Estimates, from a fitted model

Columns: ML-estimated fundamental band gap [electron volts]; ML-estimated temperature of fusion [kelvin]; ML-estimated formation enthalpy per atom [eV atom⁻¹]; ML-estimated bulk modulus K [gigapascals]
Ba₁.₀₆₂Ni₀.₇₅H₂.₆₁₈Br is 3.14 939 -1.0 28.8
Nd₁.₇Bi₀.₃O₃ is 3.46 2113 -3.3 133
In₁.₀₅Cu₀.₅₉Te₂.₄₁ is 0.76 952 -0.32 30.5
Ti₀.₉₅In₀.₀₅AgP₂S₆ is 1.20 969 -0.62 27.3
Al1 Cd1 Ga1 Te4 is 1.96 1142 -0.53 32.8
Se2 Sr1 Zn1 is 2.63 1418 -1.5 48.4
Rb₂SnBr₃Cl₂.₉₅Ta₀.₀₅ is 2.85 764 -1.6 12.1
Cd₀.₀₈Ga₀.₉₅Sb₀.₉₂Te₀.₀₅ is 0.73 927 -0.21 55
Nd₀.₀₆Pr₁.₉₄O₃ is 4.13 2345 -3.7 133
Sr₁.₉₄Ca₀.₀₆MgWO₆ is 3.59 2291 -3.0 139
Rb2CdSi4Se10 is 2.75 966 -0.8 21.5
As1 K1 S4 Sn1 is 2.11 773 -0.65 17.7
Cs6 Cu12 Se13 Zn4 is 1.83 1192 -0.69 36.8
tetragonal Ge2 Mn1 O1 Pb2 S6 [P4̄2₁m, No. 113] is 2.26 1078 -0.73 44.6
O21Pb4S6V2 is 3.06 946 -1.6 38.2
Al3 Cu5 S1 Se6 is 2.21 1303 -0.68 73
Cu2SiO4 is 2.60 1477 -1.8 96
Sn0.99Ge0.01S is 1.13 1085 -0.53 35.2
cubic Pb₀.₉₃Sr₀.₀₇O [Fm3̄m, No. 225] is 2.40 1102 -1.2 31.2
Sr2W3O8 is 0.75 1940 -2.5 154
Ge3 O6 S6 Y4 is 3.44 1524 -2.3 80
Al1 Se4 Te2 Ti2 Tl1 is 0.57 1135 -0.9 26.9
Ge1 Hg1 S4 Sr1 is 3.01 1172 -1.0 40.7
Tl2AgNbS4 is 2.12 973 -0.63 24.6
Ba2Co6Sn4Se3S9 is 0.80 1195 -0.76 54
K₀.₉Na₀.₁AsSe₂ is 1.89 720 -0.66 16.2
SrBiClS₀.₁₆O₁.₈₄ is 3.16 1295 -2.2 46.5
BaCu₂Ca₀.₉₉Mn₀.₀₁Se₄ is 1.12 1188 -1.2 47.8
Ba₂As₀.₇₄Bi₁.₂₆Se₅ is 1.04 1225 -1.2 37.8
Sc3CrO6 [R-3] is 3.56 2599 -3.5 197
Ho1 Se4 Tl1 is 1.24 1114 -1.0 38.6
O3 Rb1 Re1 Se1 is 2.46 798 -1.5 18.2